trigonal Be₂MgN₂ [P3̄m1, no. 164], beryllium interstitial (Beᵢ), in the growth environment that most promotes this defect; ML-r2SCAN with HSE06 band edges (remark: further charges may be stable); defect formation energy E^f for a mid-gap Fermi level: 4.29 eV